Estimates for ideal, clean interfaces

[ML-predicted r2SCAN+rVV10] P-3m1 Zr5Te6(11-20) on P-3m1 MgI2(0001) (remark: this method failed a lab check: work of separation): work of interfacial separation = 0.3 J m-2
[ML-predicted r2SCAN+rVV10] tetragonal RbN3(101) with a cubic PbSe(100) overlayer: work of interfacial separation = 0.2 J m-2
[ML-predicted r2SCAN+rVV10] tetragonal YSi2(101) with a cubic TmMg(100) overlayer: work of interfacial separation = 2.7 J m-2
[ML-predicted r2SCAN+rVV10] tetragonal SrMoO4(001) with a cubic antiperovskite Sr3BiN(100) overlayer: work of interfacial separation = 0.9 J m-2